Rough figures, taken from calculations and perturbed at random

1. α-Al2O3 [R-3c], interstitial O next to interstitial O: approximate HSE (remark: O_i–O_i(-4) may not be converged) complex binding energy (energy released on pairing) for Oᵢ′′ + Oᵢ′′ ⇌ (Oᵢ–Oᵢ)′′′′ 0.06 eV
2. diamond cubic Si [Fd-3m], Au on Si's site next to B on Si's site: approximate HSE complex binding energy (energy released on pairing) for neutral pair from neutral constituents 0.78 eV
3. monoclinic HfO2 [P21/c], S on O's site next to Y on Hf's site: approximate HSE (remark: a level of S_O–Y_Hf may be missing) complex binding energy (energy released on pairing) for neutral pair from neutral constituents 1.72 eV
4. HZO (HfZrO₄) [Pc], H–Si complex (Hᵢ–Si_{Hf}), ordered alloy structure: approximate HSE complex binding energy (energy released on pairing) for neutral pair from neutral constituents 1.24 eV